# Approximate values from a learned model for real and hypothetical materials

At the ML-r2SCAN+rVV10, quasi-harmonic to first order level, WTlCsS4 (No. 11) shows a mean linear thermal expansion at 300 K by r2SCAN of 26.8 10⁻⁶/K. According to ML-r2SCAN, trimanganese carbide (Mn3C) (No. 115) has a mean linear thermal expansion at 300 K of 10.9 ppm/K. According to ML-r2SCAN, quasi-harmonic to first order, dilithium peroxide (LiO) (No. 62) has a mean linear thermal expansion at 300 K by r2SCAN of 25.7 10⁻⁶/K. At the ML-r2SCAN, quasi-harmonic to first order level, Pr4CoNi (Pmc21) shows a mean linear thermal expansion at 300 K by r2SCAN of 10.1 10⁻⁶/K.